Surrogate-model predictions

crystal	space group	case	functional	remark	result
o-HfO2	No. 29	(O_i + In_Hf) complex	ML-HSE	-	binding energy E_b for In_Hf⁻¹ + O_i⁺² ⇌ (In_Hf-O_i)⁺¹ (positive if bound) 0.74 eV
4H-SiC	-	(Si_i + Re_C) complex	estimated HSE	shallow levels aren't counted	(+4/+3) transition level above the valence band 0.43 eV